Neither calculated nor measured, every value below is a machine-learned model's estimate of what the named method would find. Some random noise has been added.

System: a Mn interstitial next to a Zr interstitial in diamond cubic Si (Fd-3m); functional: ML-predicted HSE06; binding energy (positive if they attract) (between neutral defects): 1.25 eV.
We consider a single titanium interstitial bound to a monovacancy with one Bi substituted in its first shell in Si-I, for which the ML-predicted HSE06 interstitial trapping energy (energy before capture minus energy after, neutral charge states throughout) is 2.4 eV.
With exchange and correlation described by ML-predicted HSE06, the Eb (neutral pair from neutral constituents, energy released on pairing) for a pair made of substitutional Co on the Ge site and substitutional Y on the Si site in zinc-blende Si0.5Ge0.5 (atomically ordered alloy) is 1.96 eV.
Applied to a single hafnium interstitial attached to the dopant-decorated vacancy Mg2V in Si (silicon), ML-predicted HSE06 gives the interstitial detachment energy (cost of moving the added interstitial far from the cluster, all species neutral) as 2.1 eV.
For a system consisting of the Cu–Mg complex (Cu(Ge)–Mg(Ge)) in zinc-blende Si0.5Ge0.5 (modeled as an ordered alloy), the ML-predicted HSE06 binding energy (positive if they attract) (between neutral defects) is 0.45 eV.
Density functional theory with ML-predicted HSE06 puts the interstitial-to-cluster binding energy for a vacancy with one As on neighbouring lattice sites in Si-I after capturing an extra tungsten atom between lattice sites (remark: all defects neutral) at 2.84 eV.
